Surrogate-model predictions

Compound; Symmetry; System; Functional; Remark; Result
MgO; Fm-3m, cubic; S-for-O substitution neighboring N at an interstitial site (S(O)–N(i)); ML-estimated HSE06; -; Eb (neutral pair from neutral constituents, positive means attraction) 0.03 eV
garnet Y3Al5O12; -; I diffusing interstitially, charge state +1; ML-estimated r2SCAN; -; migration barrier 1.05 eV
wurtzite GaN; -; F diffusing interstitially, charge state +1; ML-estimated r2SCAN; -; migration barrier 1.69 eV
hafnon (HfSiO4); -; Fe-for-Hf substitution neighboring a Sn-for-Hf substitution (Fe(Hf)–Sn(Hf)); ML-predicted HSE06; shallow levels aren't counted; (+1/+2) level's depth below the conduction band minimum 7.02 eV
alpha-Al2O3; R-3c; Ge on Al's site next to W on Al's site; ML-predicted HSE06; -; Eb (Ge(Al)^{•} + W(Al)^{•••} ⇌ (Ge(Al)–W(Al))^{••••}, positive means attraction) -1.42 eV
β-Si3N4; P63/m; interstitial Li next to interstitial O; ML-estimated HSE06; shallow levels aren't counted; (-1/+1) level relative to the valence band maximum 1.67 eV
monoclinic HfO2; P21/c; interstitial Cu next to interstitial Hf; surrogate HSE06; shallow levels aren't counted; (+3/+4) level relative to the valence band maximum 3.33 eV
zinc-blende ZnS; F-43m; Cl on S's site next to interstitial C; estimated HSE06; -; Eb (Cl(S)^{•} + C(i)^{•} ⇌ (Cl(S)–C(i))^{••}, positive means attraction) -0.34 eV
CaF2; Fm-3m; P on Ca's site next to a vacancy of Ca; surrogate HSE06; shallow levels aren't counted; (-5/-3) level relative to the valence band maximum 8.42 eV
bulk 2H-WS2; -; Sr diffusing interstitially, charge state +2; surrogate r2SCAN; -; migration barrier 1.51 eV
wurtzite AlN; P63mc; Se on N's site next to interstitial N; ML-HSE06; shallow levels aren't counted; (0/+2) level relative to the valence band maximum 1.75 eV
hexagonal La2O3; -; vacancy-assisted diffusion of substitutional P on O sites, charge state -1; estimated HSE06; -; migration barrier 2.75 eV
3C-SiC; F-43m; Cl on C's site next to a vacancy of Si; ML-predicted HSE06; shallow levels aren't counted; (-1/0) level relative to the valence band maximum 2.23 eV
cubic InP; F-43m, cubic; F at an interstitial site neighboring H at an interstitial site (F(i)–H(i)); surrogate HSE06; -; Eb (F(i)′ + H(i)^{•} ⇌ (F(i)–H(i))^{×}, positive means attraction) 0.92 eV
zinc-blende GaAs; -; S diffusing interstitially, charge state -2; surrogate r2SCAN; -; migration barrier 1.08 eV
h-BN; P63/mmc; Ga on B's site next to O on N's site; ML-predicted HSE06; -; Eb (Ga(B)′ + O(N)^{×} ⇌ (Ga(B)–O(N))′, positive means attraction) 3.86 eV